Properties predicted by machine learning (not calculations)

We ran ML-r²SCAN+rVV10 on Rb4MnFeTe4Se6S6 (C2/m) and found that its hole effective mass is 2.01 m_0.

When orthorhombic CaCd$_2$O$_3$ (#44) is calculated with ML-r2SCAN meta-GGA, the hole effective mass is 1.79 m_0.

When Rb2EuI4 (Pbam) is calculated with ML-r²SCAN+rVV10, the hole effective mass is 43 m_0.

When monoclinic PuAs$_2$O$_6$F$_2$ (#12) is calculated with ML-r²SCAN+rVV10, the hole effective mass is 4.9 m_0.

When trigonal Nb$_3$HBr$_7$ (#156) is calculated with ML-r²SCAN+rVV10, the hole effective mass is 7.3 m_0.

When orthorhombic CaAlSiO$_4$·H$_2$O (#33) is calculated with ML-r2SCAN meta-GGA, the hole effective mass is 10.3 m_0.

We ran ML-r²SCAN+rVV10 on triclinic C$_{22}$H$_{16}$CoN$_{14}$S$_2$ (#2) and found that its hole effective mass is 15.9 m_0.

When triclinic Cs$_2$NbOsCl$_3$F$_6$ (#2) is calculated with ML-r²SCAN+rVV10, the hole effective mass is 20.5 m_0.

When monoclinic B$_{23}$H$_{19}$N$_3$Au$_2$ (#5) is calculated with ML-r²SCAN+rVV10, the hole effective mass is 5.1 m_0.

We ran ML-r2SCAN meta-GGA on tetragonal NaInO$_2$ (#131) and found that its hole effective mass is 1.74 m_0.

We ran ML-r²SCAN+U on monoclinic BaNiF$_5$ (#14) and found that its hole effective mass is 5.3 m_0.

We ran ML-r²SCAN+U on triclinic NdMgAlNiAs$_2$O$_{10}$ (#2) and found that its hole effective mass is 7.0 m_0.